Neural-network predictions for possibly hypothetical materials.

compound  space group  method  result
La3Ge7B4  No. 20  ML-r2SCAN  ρλ product along the best axis 25.4 ×10⁻¹⁶ Ω m²
TmPdLa  No. 189  ML-r2SCAN  lattice vibrational free energy at 1000 K -563 meV per atom
Hf4V7Cr4CoAg5  No. 10  ML-r2SCAN  N(EF) with SOC 0.638 per eV per atom
RaAl2O4  No. 19  ML-r2SCAN shifted to the HSE06 gap  ideal solar cell efficiency η (thickness L = 0.5 μm, direct absorption) 0.0 %
AgYPd4Al2  No. 187  ML-r2SCAN  longitudinal acoustic velocity 4.56 km/s
La7Mg6ZrV4  No. 6  ML-r2SCAN  elastic stiffness constant C33 64 GPa
Ga6Cu2Si3Pd4  No. 25  ML-r2SCAN  elastic stiffness constant C13 93 GPa
Nb3Mo2Ru  P4/mmm  ML-r2SCAN  elastic stiffness constant C33 401 GPa